| formula | symmetry | method | absorption cross section per unit volume of a small sphere in water from 700 to 1350 nm [μm²/μm³] |
|---|---|---|---|
| hexagonal Pt2PdLa3Ge3 | #189 | ML-r2SCAN | 4.56 |
| rhombohedral Pt6NiCaMg2B2 | #166 | ML-r2SCAN | 4.12 |
| orthorhombic Sb4B3Se | #65 | ML-r2SCAN+rVV10 | 5.16 |
| monoclinic Re2Ti2Si2C | #12 | ML-r2SCAN | 4.56 |
| trigonal Ca3MgAg4PAu5 | #147 | ML-r2SCAN | 4.98 |
| monoclinic VSnSe4 | #12 | ML-r2SCAN+rVV10 | 6.23 |
| tetragonal Pd2InSi2 | #139 | ML-r2SCAN | 5.05 |
| tetragonal Pd2SmGe2 | #139 | ML-r2SCAN | 6.63 |
| orthorhombic InCdAg2 | #25 | ML-r2SCAN | 2.61 |
| tetragonal Co5PdAs | #123 | ML-r2SCAN | 3.94 |
| Y2CuNi6Au7 | I4/mmm | ML-r2SCAN | 4.83 |
| YCoZnIn | F-43m | ML-r2SCAN | 4.52 |
| Y6As5P | C2/m | ML-r2SCAN | 3.47 |
| rhombohedral Pd8SrCa3 | #160 | ML-r2SCAN | 4.72 |
| orthorhombic Rh6Zr5Mg | #71 | ML-r2SCAN | 6.98 |
| hexagonal InVSm | #189 | ML-r2SCAN | 4.72 |
| tetragonal Y13Sb3P8 | #87 | ML-r2SCAN+rVV10 | 9.8 |
| tetragonal Au3SiSb2 | #139 | ML-r2SCAN | 1.96 |
| orthorhombic Cu4Mg2Si3 | #64 | ML-r2SCAN | 4.24 |
| tetragonal Mn3Ga5 | #123 | ML-r2SCAN | 4.13 |
| orthorhombic In2PtSr5 | #55 | ML-r2SCAN | 7.29 |
| ScNi5As | P4/mmm | ML-r2SCAN | 2.68 |
| La3Ga3Pt4Rh | Cmcm | ML-r2SCAN | 6.05 |
| Pd3ZnIn2 | P4/mmm | ML-r2SCAN | 2.20 |